crystal; functional; remark; work of separation [J/m²]
bilayer TaTe2; ML-r2SCAN+rVV10; this method failed a lab check; 0.41
bilayer CuTe2Br; ML-r2SCAN+rVV10; this method failed a lab check; 0.31
two-layer TiSiTe; ML-r2SCAN+rVV10; this method failed a lab check; 0.46
two-layer VAsSe3; ML-r2SCAN+rVV10; this method failed a lab check; 0.31
bilayer TiTe5; ML-r2SCAN+rVV10; this method failed a lab check; 0.29
two-layer TaTiNb5; ML-r2SCAN+rVV10; this method failed a lab check; 0.41
two-layer Mn2WS4; ML-r2SCAN+rVV10; this method failed a lab check; 0.35
two-layer HfSeS4; ML-r2SCAN+rVV10; this method failed a lab check; 0.26
two-layer CuSe; ML-r2SCAN+rVV10; this method failed a lab check; 0.37
two-layer InAlS3; ML-r2SCAN+rVV10; this method failed a lab check; 0.26
CuI2 bilayer (space group No. 166); ML-r2SCAN+rVV10; this method failed a lab check; 0.24
two-layer ZnPSe3; ML-r2SCAN+rVV10; this method failed a lab check; 0.26
two-layer TeSe2; ML-r2SCAN+rVV10; this method failed a lab check; 0.30
bilayer AuAsI; ML-r2SCAN+rVV10; this method failed a lab check; 0.28
two-layer BiS2; ML-r2SCAN+rVV10; this method failed a lab check; 0.37
bilayer LuTe2; ML-r2SCAN+rVV10; this method failed a lab check; 0.34
two-layer LuSe3; ML-r2SCAN+rVV10; this method failed a lab check; 0.39
two-layer TaReTe4; ML-r2SCAN+rVV10; this method failed a lab check; 0.35
two-layer InSiS3; ML-r2SCAN+rVV10; this method failed a lab check; 0.24
bilayer ScI3; ML-r2SCAN+rVV10; this method failed a lab check; 0.19
two-layer PbTe3; ML-r2SCAN+rVV10; this method failed a lab check; 0.40
two-layer ZnSeO3(H2O); ML-r2SCAN+rVV10; this method failed a lab check; 0.27
two-layer NiCl2O8; ML-r2SCAN+rVV10; this method failed a lab check; 0.19
two-layer CoPtTe4; ML-r2SCAN+rVV10; this method failed a lab check; 0.72
two-layer CuC2N2Se2; ML-r2SCAN+rVV10; this method failed a lab check; 0.23
two-layer LuPS4; ML-r2SCAN+rVV10; this method failed a lab check; 0.23
two-layer BiTe2O5(OH); ML-r2SCAN+rVV10; this method failed a lab check; 0.41
bilayer HgZnPI; ML-r2SCAN+rVV10; this method failed a lab check; 0.31
two-layer TaNi2Te2; ML-r2SCAN+rVV10; this method failed a lab check; 0.37
two-layer PtTe3; ML-r2SCAN+rVV10; this method failed a lab check; 0.50
two-layer Pb(OH)2; ML-r2SCAN+rVV10; this method failed a lab check; 0.50
two-layer ThS3; ML-r2SCAN+rVV10; this method failed a lab check; 0.28